Estimates, from a fitted model

Columns: ML-estimated band gap [eV]; ML-estimated melting point [K]; ML-estimated incompressibility [gigapascals]
Ta<sub>6</sub>K<sub>8</sub>O<sub>19</sub> is 3.74 1830 129
Na<sub>2</sub>CoS<sub>2</sub> (Ibam) is 1.93 1137 34.4
Mg<sub>0.84</sub>Sn<sub>0.16</sub>O is 4.64 2045 130
Ba<sub>1.4</sub>Cd<sub>0.6</sub>AsSbSe<sub>5</sub> is 1.51 970 29.3
KSbTe2 (Fm-3m) is 0.51 919 25.1
Ca<sub>2</sub>Ni<sub>0.09</sub>Zn<sub>0.91</sub>TeO<sub>6</sub> is 4.14 1843 146
ordered ZnSiSb<sub>0.5</sub>As<sub>1.5</sub> is 1.54 1191 72
Cu<sub>2</sub>Sn<sub>0.5</sub>La<sub>0.5</sub>S<sub>3</sub> is 1.52 1248 66
CsTm<sub>2</sub>Cu<sub>3</sub>S<sub>5</sub> is 2.16 1481 60
Cu<sub>0.05</sub>As<sub>1.5</sub>Bi<sub>0.4</sub>Te<sub>2.9</sub> is 0.49 702 36.4
H6C2SeSI1.6Br0.4 is 2.37 439 10.0
KAgZrSe<sub>3</sub> is 1.22 1205 35.1
Fe0.05Sc0.95GaB2O6 (R-3) is 4.16 1592 181
TeSb2O6 is 3.40 1123 55
RbScCl<sub>4</sub> is 4.93 887 17.4
P<sub>0.1</sub>Sb<sub>1.9</sub>S<sub>3</sub> is 1.76 792 25.9
Y2S3O11.4Te0.6 is 4.89 1042 39.9
Sc<sub>2</sub>CoO<sub>4</sub> is 3.37 2392 184
Hg<sub>0.48</sub>Cd<sub>0.32</sub>Tm<sub>2.1</sub>Ag<sub>0.1</sub>Te<sub>4</sub> is 0.86 1412 45.4
LiAgIn<sub>2</sub>GeSe<sub>6</sub> (Cc) is 1.75 1031 33.5
Bi4Hf3Ir3 (I-43d) is 0.18 1801 145
Ga<sub>0.36</sub>Sb<sub>1.64</sub>Se<sub>0.15</sub> is 0.56 747 37.8
Bi<sub>2</sub>S<sub>0.03</sub>Se<sub>2.97</sub> is 0.35 973 40.2
TlGdS<sub>2</sub> is 2.19 1572 46.8